Estimates, from a fitted model

Columns: ML-estimated formation energy [eV/atom]; ML-estimated shear modulus [gigapascals]; ML-estimated volume per atom [Å³]; ML-estimated Knoop hardness [GPa]; ML-estimated T_m [K]
ZrEu<sub>2</sub>: -0.03 13.5 37 0.61 1130
HfTi2: -0.03 44.4 19.3 2.76 1864
CaBeF4: -3.94 27.2 12.0 2.55 1061
Cu2SiH2S5: -0.44 20.3 17.4 2.70 836
EuCsO<sub>2</sub>: -2.72 32.6 19.7 3.76 1812
SrCe<sub>0.98</sub>Y<sub>0.02</sub>O<sub>2.975</sub>: -3.53 57 15.7 6.6 2212
CrBi: 0.04 30.3 22 1.81 1151
In<sub>4</sub>Tc: -0.07 46.7 24 2.89 1059
CoCrF<sub>7</sub>Ni: -2.52 40.1 11.7 4.52 1221
TeSO<sub>5</sub>: -1.28 24.6 13.7 3.22 803
Cs<sub>2</sub>LiF<sub>3</sub>: -2.97 12.0 21 0.74 827
Fe4C: 0.05 66 10.2 9.4 1394
Ce2O2Sr2: -2.16 28.0 26 2.55 1813
YbH<sub>3</sub> (ytterbium(III) hydride): -0.51 34.9 9.4 4.09 997
MgNd<sub>3</sub>: -0.10 17.3 31 0.78 1060
AlS: -1.22 21.3 21 2.46 1374